Estimates for ideal, clean interfaces

cubic Ca(110) deposited on cubic BeSe(100) was studied in ML-r2SCAN+rVV10 (remark: this method failed a lab check: work of separation), where its ideal work of separation equals 1.4 J/m^2.

fcc Cu(100) deposited on tetragonal Cu2CdSiTe4(001) was studied in ML-r2SCAN+rVV10 (remark: this method failed a lab check: work of separation), where its ideal work of separation equals 1.3 J/m^2.

Within ML-r2SCAN+rVV10, cubic Nb3Ge(100) deposited on fluorite ThO2(111) (remark: this method failed a lab check: work of separation) is found to have an ideal work of separation of 1.4 J/m^2.

hexagonal PdTe(10-10) deposited on hexagonal PtSb(10-10) was studied in ML-r2SCAN+rVV10, where its ideal work of separation equals 1.5 J/m^2.